GaAs/GaAs0.8125Sb0.1875 on InP(001) | ML-HSE06 + SOC (remark: this method failed a lab check) | valence-band offset (GaAs minus GaAs₀.₈₁₂₅Sb₀.₁₈₇₅): -0.11 eV
ZnCdSe (37.5% Zn)/AlGaSb (12.5% Al) grown on InP(001) | ML-HSE06 + SOC (remark: this method failed a lab check) | valence-band offset (Zn₀.₃₇₅Cd₀.₆₂₅Se minus Al₀.₁₂₅Ga₀.₈₇₅Sb): -1.63 eV
MgSe/Cd₀.₂₅Mg₀.₇₅S₀.₆₂₅Se₀.₃₇₅ grown on InP(001) | ML-HSE06 + SOC (remark: this method failed a lab check) | valence-band offset (MgSe minus Cd₀.₂₅Mg₀.₇₅S₀.₆₂₅Se₀.₃₇₅): 0.01 eV
In0.625Ga0.375As0.875P0.125/Zn0.3125Cd0.6875Se on In0.375Ga0.625As(001) | ML-HSE06 + SOC (remark: this method failed a lab check) | valence-band offset (In₀.₆₂₅Ga₀.₃₇₅As₀.₈₇₅P₀.₁₂₅ minus Zn₀.₃₁₂₅Cd₀.₆₈₇₅Se): 0.76 eV
Al0.125Ga0.875As/In0.125Al0.375Ga0.5P on GaAs(110) | ML-HSE06 + SOC (remark: this method failed a lab check) | valence-band offset (Al₀.₁₂₅Ga₀.₈₇₅As minus In₀.₁₂₅Al₀.₃₇₅Ga₀.₅P): 0.51 eV
Ge/ZnCdS (68.75% Zn) grown on GaAs(001) | ML-HSE06 + SOC (remark: this method failed a lab check) | valence-band offset (Ge minus Zn₀.₆₈₇₅Cd₀.₃₁₂₅S): 1.96 eV
InAlAs (87.5% In)/Ge grown on GaAs(110) | ML-HSE06 + SOC (remark: this method failed a lab check) | valence-band offset (In₀.₈₇₅Al₀.₁₂₅As minus Ge): -0.26 eV
InAlP (50% In)/InGaP (18.75% In) grown on In₀.₀₆₂₅Ga₀.₉₃₇₅As(001) | ML-HSE06 + SOC (remark: this method failed a lab check) | valence-band offset (In₀.₅Al₀.₅P minus In₀.₁₈₇₅Ga₀.₈₁₂₅P): -0.42 eV
InGaAs (68.75% In)/AlGaAs (6.25% Al) grown on GaP(001) | ML-HSE06 + SOC (remark: this method failed a lab check) | valence-band offset (In₀.₆₈₇₅Ga₀.₃₁₂₅As minus Al₀.₀₆₂₅Ga₀.₉₃₇₅As): 0.30 eV
In₀.₃₁₂₅Ga₀.₆₈₇₅As₀.₇₅P₀.₂₅/Al₀.₆₈₇₅Ga₀.₃₁₂₅As₀.₆₈₇₅P₀.₃₁₂₅ grown on GaAs(001) | ML-HSE06 + SOC (remark: this method failed a lab check) | valence-band offset (In₀.₃₁₂₅Ga₀.₆₈₇₅As₀.₇₅P₀.₂₅ minus Al₀.₆₈₇₅Ga₀.₃₁₂₅As₀.₆₈₇₅P₀.₃₁₂₅): 0.48 eV
Zn0.375Cd0.625S/In0.1875Ga0.8125As on Si0.625Ge0.375(110) | ML-HSE06 + SOC (remark: this method failed a lab check) | valence-band offset (Zn₀.₃₇₅Cd₀.₆₂₅S minus In₀.₁₈₇₅Ga₀.₈₁₂₅As): -1.60 eV
InGaAs (87.5% In)/Al₀.₈₇₅Ga₀.₁₂₅As₀.₉₃₇₅Sb₀.₀₆₂₅ grown on InP(001) | ML-HSE06 + SOC (remark: this method failed a lab check) | valence-band offset (In₀.₈₇₅Ga₀.₁₂₅As minus Al₀.₈₇₅Ga₀.₁₂₅As₀.₉₃₇₅Sb₀.₀₆₂₅): 0.34 eV
Al0.6875Ga0.3125As0.5625P0.4375/GaAs0.3125P0.6875 on GaP(001) | ML-HSE06 + SOC (remark: this method failed a lab check) | valence-band offset (Al₀.₆₈₇₅Ga₀.₃₁₂₅As₀.₅₆₂₅P₀.₄₃₇₅ minus GaAs₀.₃₁₂₅P₀.₆₈₇₅): -0.24 eV
AlAsSb (43.75% Sb)/InGaSb (12.5% In) grown on InP(110) | ML-HSE06 + SOC (remark: this method failed a lab check) | valence-band offset (AlAs₀.₅₆₂₅Sb₀.₄₃₇₅ minus In₀.₁₂₅Ga₀.₈₇₅Sb): -1.06 eV
SiGe (65.625% Ge)/SiGe (21.875% Ge) grown on Si₀.₉₃₇₅Sn₀.₀₆₂₅(001) | ML-HSE06 + SOC (remark: this method failed a lab check) | valence-band offset (Si₀.₃₄₃₇₅Ge₀.₆₅₆₂₅ minus Si₀.₇₈₁₂₅Ge₀.₂₁₈₇₅): 0.43 eV
InGaN (12.5% In)/In₀.₁₈₇₅Al₀.₁₈₇₅Ga₀.₆₂₅N grown on GaN(0001) | ML-HSE06 + SOC (remark: this method failed a lab check) | valence-band offset (In₀.₁₂₅Ga₀.₈₇₅N minus In₀.₁₈₇₅Al₀.₁₈₇₅Ga₀.₆₂₅N): 0.08 eV